Gd₃Si₂Mo₆HRu (#229)
functional: ML-r²SCAN
estimated energy band gap: 0.00 eV

Sc₅ZrAg₄ (#123)
functional: ML-r²SCAN
estimated energy band gap: 0.00 eV

Gd₃SNPo₂ (#62)
functional: ML-r²SCAN
estimated energy band gap: 1.02 eV

MgPdAu₆ (#187)
functional: ML-r²SCAN
estimated energy band gap: 0.00 eV

YAlSn₂Ge (#166)
functional: ML-GGA-PBEsol
estimated energy band gap: 0.00 eV

V3Se5 (P63/mmc)
functional: ML-r2SCAN+rVV10
estimated energy band gap: 0.00 eV

Ca2BiZn (P21/m)
functional: ML-r²SCAN
estimated energy band gap: 0.00 eV

Ru(SO₄)₂ (#12)
functional: ML-r2SCAN+rVV10
estimated energy band gap: 0.83 eV

Zr₆MnNiAs₂P (#25)
functional: ML-r²SCAN
estimated energy band gap: 0.00 eV

PbSc₂Te₃Se (#62)
functional: ML-r²SCAN
estimated energy band gap: 1.12 eV

potassium trivanadate (#12)
functional: ML-r²SCAN
estimated energy band gap: 1.95 eV

Ba₂Mg₁₀ZrB₁₂O₉ (#47)
functional: ML-r²SCAN
estimated energy band gap: 0.00 eV

Cu₄FeGaAg₄O₁₁ (#123)
functional: ML-r2SCAN+U
estimated energy band gap: 0.00 eV

K₂Ag₂SiS₄ (#70)
functional: ML-r²SCAN
estimated energy band gap: 2.57 eV

Zr₂Ge₂SbTe (#129)
functional: ML-r²SCAN
estimated energy band gap: 0.00 eV

Li4Pd3Ga (R3m)
functional: ML-r²SCAN
estimated energy band gap: 0.00 eV